Rough figures, taken from calculations and perturbed at random

formula	space group	system	functional	remark	result
zinc-blende GaP	F-43m	S on P's site next to interstitial H	approximate hybrid DFT (HSE06)	-	Eb (positive = bound) for EF at midgap 0.55 eV
baddeleyite (ZrO2)	-	H interstitial defect adjacent to F on the O site (H_i–F_O)	approximate hybrid DFT (HSE06)	-	Eb (positive = bound) for neutral pair from neutral constituents 2.77 eV
GaAs	-	Si on the As site adjacent to Cu on the Ga site (Si_As–Cu_Ga)	approximate hybrid DFT (HSE06)	Cu_Ga–Si_As can rearrange into a lower defect	Eb (positive = bound) for Cu_Ga′ + Si_As′ ⇌ (Cu_Ga–Si_As)′′ -0.25 eV
α-quartz SiO2	P3221	Al on Si's site next to Ga on Si's site	approximate hybrid DFT (HSE06)	-	Eb (positive = bound) for Al_Si^{×} + Ga_Si^{×} ⇌ (Al_Si–Ga_Si)^{×} 0.64 eV
wurtzite BeO	-	oxygen–beryllium divacancy (V_O–V_Be)	approximate hybrid DFT (HSE06)	v_Be–v_O(-4) is lower with its parts further apart; v_Be–v_O(-4) may not be converged; some electrons of v_O(-4) may be the host's own; v_O(-4) has rearranged away from the named sites; v_O(-4) may not be converged; the host may rearrange around v_O(-4)	Eb (positive = bound) for EF at the CBM -3.23 eV
monoclinic HfO2	-	H interstitial defect adjacent to Si on the Hf site (H_i–Si_Hf)	approximate hybrid DFT (HSE06)	-	Eb (positive = bound) for Si_Hf^{×} + H_i′ ⇌ (Si_Hf–H_i)′ 1.93 eV
hexagonal La2O3	P-3m1, no. 164	Zr on the La site adjacent to Al on the La site (Zr_La–Al_La)	approximate hybrid DFT (HSE06)	a level of Zr_La(0) may be missing	Eb (positive = bound) for neutral pair from neutral constituents 0.22 eV
4H-SiC	P63mc, no. 186	Ti on the Si site adjacent to Cl on the C site (Ti_Si–Cl_C)	approximate hybrid DFT (HSE06)	-	Eb (positive = bound) for Cl_C^{•} + Ti_Si^{×} ⇌ (Cl_C–Ti_Si)^{•} 1.6 eV
β-Si3N4	-	Si antisite on the N site adjacent to Ge on the Si site (Si_N–Ge_Si)	approximate hybrid DFT (HSE06)	Ge_Si–Si_N(0) can rearrange into a lower defect; Ge_Si–Si_N can rearrange into a lower defect	Eb (positive = bound) for neutral pair from neutral constituents 2.44 eV
corundum (Al2O3)	-	Zn on the Al site adjacent to La on the Al site (Zn_Al–La_Al)	approximate hybrid DFT (HSE06)	the host may rearrange around La_Al–Zn_Al(+2)	Eb (positive = bound) for La_Al^{•} + Zn_Al^{•} ⇌ (La_Al–Zn_Al)^{••} 1.02 eV
Si	-	substitutional Ga atom adjacent to a substitutional Al atom (Ga_Si–Al_Si)	approximate hybrid DFT (HSE06)	-	Eb (positive = bound) for Al_Si′ + Ga_Si′ + 2 h⁺ ⇌ (Al_Si–Ga_Si)^{×} 0.89 eV
GaN	-	O on the N site adjacent to As on the N site (O_N–As_N)	approximate hybrid DFT (HSE06)	-	Eb (positive = bound) for neutral pair from neutral constituents -0.3 eV
HfZrO4	Pc	Sr on Hf's site next to W on Hf's site, an ordered alloy	approximate hybrid DFT (HSE06)	-	Eb (positive = bound) for neutral pair from neutral constituents 4.86 eV
InGaZnO4	P2/m, no. 10	In vacancy adjacent to a Ga antisite on the Zn site (V_In–Ga_Zn), compositionally ordered alloy	approximate hybrid DFT (HSE06)	Ga_Zn–v_In can rearrange into a lower defect	Eb (positive = bound) for EF at the CBM 0.77 eV
zinc-blende CdTe	F-43m	Cl on Te's site next to In on Cd's site	approximate hybrid DFT (HSE06)	-	Eb (positive = bound) for neutral pair from neutral constituents 0.9 eV
monoclinic Ga2O3	-	interstitial O adjacent to Ge on the Ga site (O_i–Ge_Ga)	approximate hybrid DFT (HSE06)	-	Eb (positive = bound) for Ge_Ga^{•} + O_i′′ ⇌ (Ge_Ga–O_i)′ 0.82 eV
fluorite CaF2	-	interstitial F adjacent to a Ca vacancy (F_i–V_Ca)	approximate hybrid DFT (HSE06)	v_Ca–F_i(-3) may not be converged	Eb (positive = bound) for EF at midgap -0.76 eV
anatase TiO2	I41/amd	vacancy of O next to interstitial H	approximate hybrid DFT (HSE06)	the atom fills the vacancy	Eb (positive = bound) for EF at the CBM 0.48 eV
ZnSe	-	N on the Se site adjacent to Al on the Zn site (N_Se–Al_Zn)	approximate hybrid DFT (HSE06)	-	Eb (positive = bound) for Al_Zn^{•} + N_Se′ ⇌ (Al_Zn–N_Se)^{×} 1.34 eV
h-BN	-	Mg on the B site adjacent to Al on the B site (Mg_B–Al_B)	approximate hybrid DFT (HSE06)	Al_B–Mg_B(-1) is lower with its parts further apart	Eb (positive = bound) for EF at midgap 0.93 eV
Ge	-	substitutional Sn atom adjacent to a substitutional N atom (Sn_Ge–N_Ge)	approximate hybrid DFT (HSE06)	-	Eb (positive = bound) for N_Ge′ + Sn_Ge^{×} ⇌ (N_Ge–Sn_Ge)′ 0.3 eV
bixbyite In2O3	Ia-3	Ga on In's site next to Ga on In's site	approximate hybrid DFT (HSE06)	-	Eb (positive = bound) for Fermi level at the host's own trapped hole's level -0.13 eV
ZnO	-	Zn vacancy adjacent to Mg on the Zn site (V_Zn–Mg_Zn)	approximate hybrid DFT (HSE06)	-	Eb (positive = bound) for Mg_Zn^{×} + V_Zn^{•} ⇌ (Mg_Zn–V_Zn)^{•} 0.4 eV
CuAu-I ordered In0.5Ga0.5As	P-4m2, no. 115	In vacancy adjacent to Si on the Ga site (V_In–Si_Ga), compositionally ordered alloy	approximate hybrid DFT (HSE06)	Si_Ga–v_In(-2) can rearrange into a lower defect; Si_Ga–v_In can rearrange into a lower defect; v_In can rearrange into a lower defect	Eb (positive = bound) for Si_Ga^{•} + V_In′′ + e⁻ ⇌ (Si_Ga–V_In)′′ 0.99 eV
α-quartz GeO2	P3121, no. 152	H interstitial defect adjacent to Hf on the Ge site (H_i–Hf_Ge)	approximate hybrid DFT (HSE06)	the host may rearrange around Hf_Ge–H_i(-1); the host may rearrange around H_i(-1)	Eb (positive = bound) for EF at the CBM 0.93 eV
AlN	-	Zr on the Al site adjacent to Si on the Al site (Zr_Al–Si_Al)	approximate hybrid DFT (HSE06)	the host may rearrange around Si_Al–Zr_Al(-1)	Eb (positive = bound) for Si_Al^{•} + Zr_Al′ + e⁻ ⇌ (Si_Al–Zr_Al)′ 1.06 eV
2H-MoS2	P63/mmc, no. 194	O on the S site adjacent to Cl on the S site (O_S–Cl_S)	approximate hybrid DFT (HSE06)	-	Eb (positive = bound) for neutral pair from neutral constituents -0.25 eV
ZrSiO4	I41/amd, no. 141	Zr vacancy adjacent to F on the O site (V_Zr–F_O)	approximate hybrid DFT (HSE06)	the host may rearrange around v_Zr(0)	Eb (positive = bound) for neutral pair from neutral constituents 5.51 eV
GaSb	-	Sb vacancy adjacent to Zn on the Ga site (V_Sb–Zn_Ga)	approximate hybrid DFT (HSE06)	v_Sb can rearrange into a lower defect	Eb (positive = bound) for Zn_Ga′ + V_Sb^{•} + 2 h⁺ ⇌ (Zn_Ga–V_Sb)^{••} 0.78 eV
Si2N2O	Cmc21, no. 36	Si vacancy adjacent to an O antisite on the N site (V_Si–O_N)	approximate hybrid DFT (HSE06)	O_N–v_Si can rearrange into a lower defect; the host may rearrange around v_Si(-2); v_Si can rearrange into a lower defect	Eb (positive = bound) for O_N^{•} + V_Si′′ ⇌ (O_N–V_Si)′ 3.78 eV
rutile SnO2	P42/mnm	Al on Sn's site next to F on O's site	approximate hybrid DFT (HSE06)	-	Eb (positive = bound) for neutral pair from neutral constituents 2.97 eV